* Cu₃Au (111) in contact with α-MoB-type WB (112): ML-r2SCAN+rVV10 (remark: this method failed a lab check) work of interfacial separation per unit area 3.17 J/m^2
* HgCd₂S₃ (Cc), gadolinium on the mercury site: ML-DFT-HSE06 (remark: further charges may be stable; 4f levels left out) (0/+1) charge transition level above the VBM 1.51 eV
* hexagonal TaSi₂ (10-10) deposited on rhombohedral LaCuO₂ (01-12), lattice match 2: ML-r2SCAN+rVV10 with HSE06 band edges (remark: this method failed a lab check) n-type SBH 1.17 eV
* amorphous Ta-Ga-Sr-O (cation ratio Ta:Ga:Sr = 64:25:11): ML-r2SCAN+rVV10 (remark: a learned potential made the glass) per-atom formation energy -2.86 eV per atom
* amorphous zirconium-tungsten-silicon-sulfur (13 at.% Zr, 9 at.% W, 10 at.% Si and 68 at.% S): ML-r2SCAN+rVV10 (remark: a learned potential made the glass) ρ 3.53 g/cm³
* Mg₅WRu₂(001) slab (P4/nmm): ML-DFT-r2SCAN surface formation energy 0.65 J/m^2
* a-Al₀.₇Er₀.₃O₁.₅ in contact with 1L-WSe₂: ML-r2SCAN with hybrid band edges (remark: a learned potential made the glass; this method failed a lab check; 4f levels left out) conduction band step from the semiconductor to the insulator 1.84 eV
* amorphous SiO₂/HfO₂ gate stack with 10.9×10¹⁴ cations/cm² in its 50% In–50% Nb oxide dipole layer: ML-DFT-r2SCAN (remark: a learned potential made the glass; this method failed a lab check; the HfO2 is largely crystalline) ΔVt -0.139 V
* junction between GaAs and GaP, strained to GaP (110): ML-HSE06 with spin–orbit coupling (remark: this method failed a lab check) conduction band step from the first layer to the second layer 0.27 eV
* ScAgTe₂ (P-42₁m), vacancy on the tellurium sublattice, in the growth that favours it most: ML-r2SCAN+rVV10 with HSE06 band edges (remark: further charges may be stable) formation energy ΔEf with the Fermi level at the center of the bandgap 2.52 eV
* Tl (0001) in contact with rock salt-type ZrN (110): ML-r2SCAN+rVV10 (remark: this method failed a lab check) work of interfacial separation per unit area 1.67 J/m^2
* Cu(001) on Hf-ended SrHfO3(101) (orthorhombic perovskite structure): ML-r2SCAN+rVV10 (remark: this method failed a lab check) work of interfacial separation per unit area 1.38 J/m^2
* crystalline TiC on top of a-HfSiO₄, interfacial oxygen 7 nm⁻²: ML-DFT-r2SCAN (remark: a learned potential made the glass) rigid work of separation 2.16 J/m^2
* Ti (0001) in contact with fluorite-type CdF₂ (111): ML-r2SCAN+rVV10 (remark: this method failed a lab check) work of interfacial separation per unit area 3.22 J/m^2
* amorphous Sr0.9Zr0.1O1.1 on Si: ML-r2SCAN with hybrid band edges (remark: a learned potential made the glass; this method failed a lab check) conduction band step from the semiconductor to the insulator 0.93 eV
* bcc Nb, dilute Sc impurity: ML-DFT-r2SCAN solution energy referenced to the solute's elemental chemical potential 0.56 eV
* Co (0001) in contact with Si₃N₄ (10−10) (β-silicon nitride type): ML-r2SCAN+rVV10 with HSE06 band edges n-type SBH 3.60 eV
* SrSn0.75Ti0.25O3/SrSnO3 on SrHf0.5Sn0.5O3(001): an ML model of a dielectric-dependent hybrid with spin–orbit coupling (remark: this method failed a lab check) valence band step from the second layer to the first layer 0.25 eV
* 1L-α-In₂Se₃ (tetrahedral In down) contacted by AuAl₂ (111): ML-r2SCAN+rVV10 with HSE06 band edges (remark: this method failed a lab check) n-type SBH 0.15 eV
* MgHfAlSi2 (Imm2), (152) surface: ML-DFT-r2SCAN surface formation energy 1.12 J/m^2
* Na₄ZrTi₃Si₄O₂₀(11-1) slab (P-1): ML-DFT-r2SCAN surface formation energy 0.86 J/m^2
* Ta₂Ga₂B₂O₁₁ (P2₁): ML-r2SCAN+rVV10 hole eff. mass 4.5 m_e
* MgSiO₃ (R-3), vacancy on the magnesium sublattice, in the growth that favours it most: ML-r2SCAN with HSE06 band edges (remark: further charges may be stable) formation energy ΔEf with the Fermi level at the center of the bandgap -0.34 eV
* NiTiTe₂ (P-3m1): ML-DFT-r2SCAN G 44.2 GPa
* CsY₂Sc₆Ag₃S₁₄ (P1): ML-r2SCAN+rVV10 direction-averaged coefficient of linear thermal expansion (CLTE) at 300 K 11.5 10⁻⁶/K
* junction between ZnSTe (Te content 31.25%) and ZnSe, strained to GaAs (001): ML-HSE06 with spin–orbit coupling (remark: this method failed a lab check) valence band step from the second layer to the first layer 0.37 eV
* SmO₂ (Immm): ML-DFT-r2SCAN E_form -3.08 eV per atom
* Ni3LuO (Cmmm): ML-DFT-r2SCAN compression modulus 170 GPa
* In0.5625Al0.4375As0.4375Sb0.5625/In0.4375Al0.5625As0.875Sb0.125 on InP(001): ML-HSE06 with spin–orbit coupling (remark: this method failed a lab check) conduction band step from the first layer to the second layer -0.17 eV
* ErY2CuO6 (P-1): ML-r2SCAN+rVV10 effective mass of electrons 2.03 m_e
* MnGeSe4 (Cmmm), neutral Mn vacancy, Mn-rich: ML-r2SCAN+U formation enthalpy 3.81 eV
* CuAlO₂ (I-42d), paired Cu-on-Al and Al-on-Cu antisites, charge: 0: ML-DFT-r2SCAN total energy change on exchanging the positions of two nearby atoms 1.30 eV